Learned estimates of DFT results (not calculations)

ML-r²SCAN+rVV10 run on tetragonal CuIn2SbCl2 in I-4m2, No. 119, 300 K finished: isotopically pure lattice thermal conductivity = 1.15 W/(m K)
ML-HSE06 run on rhombohedral Li2SnMoO6 in R3, No. 146 finished: estimated band gap = 3.71 eV
ML-r²SCAN with HSE06 band edges run on ordoñezite (ZnSb2O6), H interstitial (remark: further charges may be stable) finished: transition level above valence band (+1/0) = 2.73 eV
ML-r²SCAN+rVV10 run on tetragonal Fr2AgAuCl6 in I4/mmm, No. 139, Ag_Au + Au_Ag antisite pair, charge: 0 finished: energy to exchange two nearby atoms = 0.39 eV
ML-r2SCAN run on LuCrO4 in P-3m1, temperature: 300 finished: mean lattice thermal conductivity with one isotope of each element at 300 K by the Boltzmann equation in r2SCAN = 5.1 W/(m K)
ML-r²SCAN+rVV10 run on orthorhombic C4H12Br4CuN2 in Pca2_1, No. 29 finished: hole mass = 4.5 m_e
an ML model of a dielectric-dependent hybrid + SOC run on interface of β-Al0.75In0.5Ga0.75O3 with β-Ga2O3 on a (−201) β-Al1.5Ga0.5O3 substrate (remark: this method failed a lab check) finished: electron barrier from the first layer into the second = -0.06 eV
ML-r2SCAN run on orthorhombic ScRhB4 in Pbam, No. 55 finished: estimated band gap = 0.00 eV
ML-HSE06 run on triclinic Na4Pu4TiInO17 in P-1, No. 2 finished: electronic permittivity = 4.61
ML-r²SCAN+rVV10 run on cubic ZnS(110)/cubic BaSnO3(100) interface (remark: this method failed a lab check) finished: work of separation = 0.82 J/m²
ML-r2SCAN run on hexagonal BaSiO3(10-10) surface in P6_3/mmc, No. 194 finished: ionization energy = 4.01 eV
ML-r²SCAN+rVV10 run on orthorhombic KNaHg2Cl6 in Cmc2_1, No. 36 finished: mean electron effective mass = 0.54 m_e